Surrogate-model predictions for real and hypothetical materials.

NaNdO2 (R-3m), (0001) surface
functional: ML-r2SCAN+rVV10
surface energy γ: 0.81 J m-2

Ta3Te5 (P63/mmc)
functional: ML-hybrid DFT (HSE06)
predicted energy gap: 0.00 eV

OFeIr₂ (Fm3̄m), (110) surface
functional: ML-r2SCAN+rVV10
work function φ: 5.02 eV

BaPb₂TeSe₂ (P3̄m1), (101̄0) surface
functional: ML-r2SCAN+rVV10
surface energy γ: 0.48 J m-2